Values estimated by a neural network for real and hypothetical materials (not first-principles results):

Crystal; Method; Remark; Elastic modulus (E) [GPa]
a-Ca0.74Si0.26O1.26; ML-r²SCAN+rVV10; a learned potential made the glass; 74
amorphous silicon boron oxynitride (B/(Si+B) = 0.46, N/(N+O) = 0.67); ML-r²SCAN+rVV10; a learned potential made the glass; 149